| Formula | Symmetry | System | Functional | Result |
|---|---|---|---|---|
| Fddd Sc2Te3(001) on Pnma La2TiO5(001) | - | - | ML-r2SCAN+rVV10 with HSE06 band edges | valence-band offset (film minus the substrate) 3.28 eV |
| tetragonal CaCo₂P₂ | I4/mmm | (001) facet | ML-BEEF-vdW, on RPBE's structures | ΔE_ads of N* (DFT, BEEF-vdW) -0.76 eV |
| triclinic MgN₂SrZn | P1 | - | ML-r2SCAN | average electron effective mass 0.28 mₑ |
| Sb (0001)–bixbyite-structured Y₂O₃ (110) interface | - | - | ML-r2SCAN+rVV10 with HSE06 band edges | electron Schottky barrier 3.21 eV |
| rhombohedral LaMgTeY | R3m | - | ML-r2SCAN+rVV10 | intraband plasma frequency 2.09 eV |
| hexagonal Cd₃Cr₉S₁₆ | P6₃mc | interstitial sulfur (Sᵢ) diffusion, path: the easiest | ML-r2SCAN on a learned potential's paths | activation energy for migration 0.52 eV |
| orthorhombic NS₃Sc₄ | Cmmm | - | ML-r2SCAN | elastic shear modulus 81 GPa |
| Zr₃Ir contact to CdS (0001) | - | - | ML-r2SCAN | interfacial energy σ -1.34 J/m2 |